Surrogate-model predictions (not simulated directly):

Calculations on monoclinic H2O6Sn2Sr in Pm with ML-hybrid DFT (HSE06) yield a predicted bandgap of 4.23 eV.

With ML-hybrid DFT (HSE06), we obtain for tetragonal O10SbV3 in P4/n a predicted bandgap of 2.49 eV.

Calculations on rhombohedral AuTiV in R3m with ML-hybrid DFT (HSE06) yield a predicted bandgap of 0.00 eV.

Calculations on monoclinic Au6In2Zn in C2/m with ML-hybrid DFT (HSE06) yield a predicted bandgap of 0.00 eV.